Predictions of a model fitted to DFT for materials that may not exist

* Ba<sub>2</sub>SiO<sub>4</sub> (barium orthosilicate) [#14], silicon-site vacancy (VSi): ML-r²SCAN with HSE06 band edges (remark: further charges may be stable) transition level above valence band (+1/0) 1.84 eV
* SrGe<sub>2</sub>Zn<sub>5</sub> [#71]: ML-r2SCAN bulk modulus 66 GPa
* SrY<sub>2</sub>O<sub>4</sub> (strontium yttrium oxide) [#227], (111) facet, from the bulk band edges: ML-r2SCAN ionization energy 2.80 eV
* P4/mmm FePt(001) on F-43m CdTe(110): ML-r²SCAN+rVV10 with HSE06 band edges (remark: this method failed a lab check) electron barrier 0.00 eV
* Na3Tl3P3H15C6O13 [C2]: ML-r²SCAN+rVV10 (remark: without LO-TO splitting) highest zone-center phonon frequency 3581 cm-1
* RbCeSe2 [P21/m]: ML-r²SCAN+rVV10 shear modulus 19.6 GPa
* Ta<sub>2</sub>Ti<sub>3</sub>Ge<sub>20</sub>Mo<sub>5</sub> [#156]: ML-r2SCAN phonon-limited resistivity at 300 K 61 μΩ cm
* La<sub>3</sub>Si<sub>3</sub>Cl<sub>2</sub> [#12], neutral chlorine-site vacancy (VCl), Cl-rich: ML-r²SCAN+rVV10 formation energy 4.24 eV